# Values estimated by a neural network (not calculations)

melt-quenched amorphous S0.84In0.11Te0.05 | ML-r2SCAN with HSE06's shift (remark: a learned potential made the glass; this method failed a lab check) | estimated Tauc gap 1.7 eV
TiFe6Ga intermetallic (Cmmm, orthorhombic) | ML-r2SCAN | plasma frequency 3.7 eV
Cs3GeTe3 (C2/c, monoclinic), Li_Cs defect | ML-r2SCAN+rVV10 with HSE06 band edges (remark: further charges may be stable) | (1-/0) acceptor level above the valence band 1.7 eV
aluminum orthophosphate (P3121, trigonal), Zn_i defect, in the growth limit that most favours this defect | ML-r2SCAN with HSE06 band edges (remark: further charges may be stable) | defect formation energy at mid-gap 2.6 eV
thulium osmium boride Tm2OsB6 (Pbam, orthorhombic), (111) facet | ML-RPBE | adsorption energy of atomic carbon at the GGA-RPBE level 1.6 eV
ZnAlPS (Pmm2, orthorhombic) | ML-r2SCAN | optical dielectric constant calculated with r2SCAN 6.5
Dy3Ag2In intermetallic (P-3m1, trigonal), V_In^0 defect, In-rich | ML-r2SCAN | formation enthalpy 2.4 eV
melt-quenched amorphous Se0.43Te0.36Sb0.21 | ML-r2SCAN (remark: a learned potential made the glass) | static relative permittivity 32
(102)-oriented Ta3Se8Br6 surface (P-1, triclinic) | ML-r2SCAN+rVV10 | ionization potential 5.5 eV
C16H16N6 (P21/c, monoclinic) | ML-r2SCAN+rVV10 | formation energy from the elements 0.0 eV per atom
yttrium nickel platinum oxide Y2NiPtO6 (P21/c, monoclinic), V_Y^0 defect, Y-rich | ML-r2SCAN+U | formation enthalpy 11.7 eV
C4H6Cl4N2Zr (P21/c, monoclinic) | ML-r2SCAN+rVV10 | effective mass of electrons 15 mₑ
ordered CdSe0.2S0.8 (R3m, rhombohedral), V_S defect | ML-r2SCAN+rVV10 with HSE06 band edges (remark: further charges may be stable) | (0/1+) donor level above the valence band 1.0 eV
ruthenium silicide Ru5Si2 (Ibam, orthorhombic), V_Si^0 defect, Si-rich | ML-r2SCAN | formation enthalpy 3.3 eV
HfTe3 (001) (P21/m) deposited on Cs2GeF6 (110) (Fm-3m), lattice match 2 | ML-r2SCAN+rVV10 (remark: this method failed a lab check) | W_sep 0.2 J/m^2
silver tin indium sulfide Ag2SnIn2S5 (Cm, monoclinic), (010) facet | ML-r2SCAN | ionization potential 5.6 eV